Machine-learning estimates, not calculations

SiC (P63mc), Cu hopping via vacancies, 4H, on C's site, paired with a vacancy of C, charge -2; ML-r2SCAN; kinetic barrier to long-range diffusion: 3.78 eV
AlN (P63mc), diffusing Ru interstitials with charge 0, wurtzite; ML-estimated r2SCAN; activation energy for migration: 1.41 eV
AlAs, S interstitial, q = 0, zinc-blende; surrogate r2SCAN; migration barrier: 1.11 eV
germanium, Te interstitial in the 0 charge state; surrogate r2SCAN; rate-limiting migration barrier: 1.29 eV
β-Ga2O3, interstitially diffusing Sb carrying total charge -1; ML-HSE06; migration enthalpy: 0.47 eV
zircon, ZrSiO4, 0 state of mobile interstitial Zn; ML-predicted HSE06; migration barrier: 0.4 eV
SrTiO3 (I4/mcm), migration of interstitial fluorine, tetragonal, charge +1; estimated HSE06; energy barrier for diffusion (excluding formation): 2.12 eV
ZrO2, O-site Ga with an adjacent O vacancy with charge +1, tetragonal; surrogate r2SCAN; migration barrier: 2.69 eV
InGaAs2 (P-4m2), Ti(i)^+4, ordered zinc-blende; estimated HSE06; rate-limiting migration barrier: 1.56 eV
TiO2 (P42/mnm), interstitial Fe diffusion, rutile, charge +4; surrogate r2SCAN; migration enthalpy: 1.35 eV
MgO (Fm-3m), Br(O) diffusing via V(O) with charge +1, rock-salt; estimated r2SCAN; long-range migration barrier: 4.55 eV
zinc-blende ZnTe, La atom at an interstitial site in the +3 charge state; ML-r2SCAN; hopping barrier for long-range diffusion: 1.24 eV